Machine-learning estimates, not calculations

ML-estimated r2SCAN+rVV10 predicts that I4/m Zr5Te4(110) on P-3m1 SrMg2Bi2(10-11) (remark: this method failed a lab check: work of separation) has an interface separation energy of 0.6 J/m².